Estimates, from a fitted model

# ML-estimated atomic volume [Å³/atom]; ML-estimated energy of formation [eV/atom]; ML-estimated Debye temperature Θ_D [K]; ML-estimated linear thermal expansion coefficient [10⁻⁶/K]
C3CaCsO3 16.29 -1.5 280 18.1
Ni2MnO4 9.85 -1.6 499 9.7
KLa2Nb2Cl3O7 17.32 -3.1 315 14.0
Bi2Se0.25STe1.75 30.8 -0.23 169 15.3
K2Cu2GeS4 (Ibam) 22.1 -0.8 262 21.8
WN6ICl6 (P-1) 23.2 -0.15 142 32.6
GaCrC5F3O5 15.41 -1.3 293 15.6
Sr2LaSbO6 14.91 -3.0 417 9.0
KZnSbAs2O11 (P61) 15.27 -1.5 319 12.2
Zr2Nb2C3 13.53 -0.9 558 6.6
Sn2BrF3 21.4 -2.0 151 26.5
C2CsFeH5O6P2 12.31 -1.4 321 18.4
AgLiTiF6 (Pbcn) 12.53 -2.9 294 18.9
Au3Ge4Sm3 20.8 -0.76 254 13.7
LiEuMg6Sb5 27.2 -0.69 249 16.0
CeCuSN 16.10 -1.4 347 11.1
CaNd2BeAu2O8 13.11 -2.4 347 10.0
Ce1.5Tb1.5Co29Si4B10 10.85 -0.39 478 10.5
NdFeSe 20.8 -1.1 249 13.3
K2B3AsO8 (P21/c) 12.69 -2.4 436 21.6
Cd3PtB6N6 11.89 -0.70 434 7.1
K5P2B 31.6 -0.40 220 33.6
InH7C3S2 12.35 -0.09 229 25.9
CuH6C3BrN4 11.19 0.01 261 22.5
Te2H8AuICl4O (P21/c) 19.01 -0.48 144 28.2
Ba3La3In7CoSe19 27.4 -1.3 200 14.3
Ta7Ir24I10 19.30 -0.37 181 11.4
ScCu4Sn 14.66 -0.31 348 15.7
KCs2FeF6 18.56 -2.9 256 23.5
AgSbSe2S7 24.7 -0.08 187 18.0
Cu2Ge2H10W3O20 10.36 -1.5 367 12.3
Nd2As3H3O9 13.02 -2.0 329 17.5